Machine-learning estimates, not calculations

{"compound": "I4/mcm Hf2Si(211) on Pm-3m FeRh(100)", "method": "ML-predicted r2SCAN+rVV10", "work of separation [J/m²]": 4.04}